{"formula": "C10H6Cl4GaNTe2", "sg": "P-1", "xc": "ML-r2SCAN+rVV10", "spacing of the two lowest CBs [eV]": 0.18}
{"formula": "Ca2BiRhO6", "sg": "P21/c", "case": "at 300 K", "xc": "ML-r²SCAN", "thermal diffusivity of the lattice [mm²/s]": 1.24}
{"formula": "C12H10Br4Ga2O4", "sg": "P-1", "xc": "ML-r2SCAN+rVV10", "cohesive energy with SOC [eV/atom]": 4.74}
{"formula": "La12In11Sn7Au2 intermetallic", "sg": "Immm", "xc": "ML-r²SCAN", "imaginary part of the interband dielectric function at 1.25 eV": 29.5}